Surrogate-model predictions

{"compound": "hexagonal Dy(0001) on a 4H SiC(0001)A substrate", "method": "ML-r2SCAN+rVV10", "remark": "this method failed a lab check: work of separation", "work of separation W_sep [J m⁻²]": 4.82}
{"compound": "I41/amd WB(001) on F-43m InAs(110)", "method": "ML-r2SCAN+rVV10", "remark": "this method failed a lab check: work of separation", "work of separation W_sep [J m⁻²]": 1.54}
{"compound": "rhombohedral InF3(01-12) on a tetragonal ZrSiO4(100) substrate", "method": "ML-r2SCAN+rVV10", "work of separation W_sep [J m⁻²]": 1.55}
{"compound": "cubic Au(110) on a cubic Si(100) substrate", "method": "ML-r2SCAN+rVV10", "remark": "this method failed a lab check: work of separation", "work of separation W_sep [J m⁻²]": 2.44}
{"compound": "P63/mmc Ru(0001) on I4/mmm NbGa3(001)", "method": "ML-r2SCAN+rVV10", "work of separation W_sep [J m⁻²]": 4.34}
{"compound": "rhombohedral CdCl2(0001) on an orthorhombic YAlO3(110) substrate", "method": "ML-r2SCAN+rVV10", "work of separation W_sep [J m⁻²]": 0.35}
{"compound": "Pm-3m MgAu(111) on Fm-3m Th(111)", "method": "ML-r2SCAN+rVV10", "work of separation W_sep [J m⁻²]": 2.48}
{"compound": "cubic MgCu2(111) on a cubic TiN(100) substrate", "method": "ML-r2SCAN+rVV10", "work of separation W_sep [J m⁻²]": 1.81}
{"compound": "Sb2O3(100) covered by Au(111)", "method": "ML-r2SCAN+rVV10", "remark": "this method failed a lab check: a work of adhesion's change between two substrates", "work of separation W_sep [J m⁻²]": 0.57}
{"compound": "Cmcm TiSi2(010) on Fm-3m Pb(100)", "method": "ML-r2SCAN+rVV10", "work of separation W_sep [J m⁻²]": 1.64}
{"compound": "P42/nmc ZrO2(100) on P42/nmc HfO2(001)", "method": "ML-r2SCAN+rVV10", "work of separation W_sep [J m⁻²]": 2.13}
{"compound": "W(100) (Im-3m) on a tetragonal Rb2CaH4(001) substrate", "method": "ML-r2SCAN+rVV10", "remark": "this method failed a lab check: work of separation", "work of separation W_sep [J m⁻²]": 0.76}